# Neural-network predictions for possibly hypothetical materials (not first-principles results)

ML-r2SCAN+rVV10 predicts that Hg$_{2}$Cd$_{3}$Se$_{5}$ in I$\bar{4}$m2, No. 119 has an average electron effective mass of 0.056 m_0. ML-r2SCAN+rVV10 predicts that CsK2Na3Ag2Br8 in P-1 has an average electron effective mass of 0.41 m_0. ML-r2SCAN+rVV10 predicts that C$_{9}$H$_{18}$ClLi in P2$_{1}$, No. 4 has an average electron effective mass of 1.99 m_0. ML-r2SCAN+rVV10 gives Mg$_{3}$ScTl$_{3}$AgCl$_{14}$ in Pmm2, No. 25 an average electron effective mass of 5.3 m_0. ML-r2SCAN+rVV10 predicts that C$_{20}$H$_{18}$At$_{2}$Mo$_{2}$O$_{6}$Pd in P$\bar{1}$, No. 2 has an average electron effective mass of 8.8 m_0. ML-r2SCAN+rVV10 gives ordered Cs₂K₀.₅Rb₀.₅SbCl₆ in Fm3̄m an average electron effective mass of 0.89 m_0. ML-DFT-r2SCAN predicts that CaMnB$_{2}$O$_{6}$ in C2/c, No. 15 has an average electron effective mass of 5.0 m_0. ML-DFT-r2SCAN gives Li6MgF8 in Pnma an average electron effective mass of 0.72 m_0. ML-r2SCAN+rVV10 gives C8H8Br4 in P21/c an average electron effective mass of 2.56 m_0. ML-r2SCAN+U predicts that RbSi$_{2}$BiC$_{2}$O$_{10}$ in Cc, No. 9 has an average electron effective mass of 3.2 m_0. ML-DFT-r2SCAN gives Li$_{2}$ReF$_{9}$ in Cm, No. 8 an average electron effective mass of 17.9 m_0. ML-HSE06 with spin-orbit coupling where it matters, over all directions gives La$_{2}$YTa$_{2}$NbO$_{12}$ in C2/c, No. 15 an average electron effective mass of 4.0 m_0. ML-DFT-r2SCAN predicts that V$_{5}$O$_{12}$F in R3, No. 146 has an average electron effective mass of 2.03 m_0. ML-r2SCAN+rVV10 gives RbBaUSe4 in I4mm an average electron effective mass of 4.5 m_0. ML-r2SCAN+rVV10 gives KSrMgAgCl6 in R3 an average electron effective mass of 0.43 m_0. ML-DFT-r2SCAN predicts that Hg(AsF6)Cl in C2 has an average electron effective mass of 0.62 m_0. ML-DFT-r2SCAN predicts that LiClO$_{4}$·H$_{2}$O in C2/c, No. 15 has an average electron effective mass of 0.63 m_0. ML-DFT-r2SCAN gives RaCd$_{2}$Ga$_{6}$O$_{12}$ in C2/m, No. 12 an average electron effective mass of 0.28 m_0. ML-r2SCAN+rVV10 predicts that Fr2CuCdCl6 in I4/mmm has an average electron effective mass of 4.4 m_0. ML-r2SCAN+rVV10 gives Cu$_{2}$MoO$_{6}$ in Pbcn, No. 60 an average electron effective mass of 1.70 m_0. ML-r2SCAN+U+rVV10 gives nickel nitrate (Ni(NO$_{3}$)$_{2}$) in R$\bar{3}$, No. 148 an average electron effective mass of 13.2 m_0. ML-r2SCAN+U gives Ca2MnSnO6 in Fm-3m an average electron effective mass of 0.59 m_0. ML-r2SCAN, without spin-orbit coupling, over all directions predicts that B3Sb5O12 in I-43m has an average electron effective mass of 2.9 m_0. ML-r2SCAN+rVV10 predicts that AgIn$_{5}$Te$_{8}$ in P$\bar{4}$2m, No. 111 has an average electron effective mass of 0.136 m_0.